Estimated by a model fitted to DFT

L12 VIr3(100) covered by cubic LaRu2(111) was studied in estimated r²SCAN+rVV10, where its W_sep equals 3.88 J m-2.

tetragonal CdSnP2(110) covered by hexagonal Re(10-10) was studied in estimated r²SCAN+rVV10 (remark: this method failed a lab check: work of separation), where its W_sep equals 2.86 J m-2.

rhombohedral TlBiTe2(10-14) covered by orthorhombic Sr2PdO3(001) was studied in estimated r²SCAN+rVV10, where its W_sep equals 0.51 J m-2.

Within estimated r²SCAN+rVV10, P4/mbm Hf3Si2(110) on I4/mmm WSi2(001) is found to have a W_sep of 4.29 J m-2.

Cu(001) bonded to B-type pentoxide-type Nb2O5(110) was studied in estimated r²SCAN+rVV10 (remark: this method failed a lab check: a work of adhesion's change between two substrates), where its W_sep equals 1.1 J m-2.

P6/mmm TaB2(0001) on Pm-3m LaB6(111) was studied in estimated r²SCAN+rVV10, where its W_sep equals 4.46 J m-2.

trigonal Co2AlSi2(01-11) covered by trigonal SiTe2(0001) was studied in estimated r²SCAN+rVV10, where its W_sep equals 1.1 J m-2.

orthorhombic LaGaO3(001) covered by cubic CoAl(110) was studied in estimated r²SCAN+rVV10 (remark: this method failed a lab check: work of separation), where its W_sep equals 1.48 J m-2.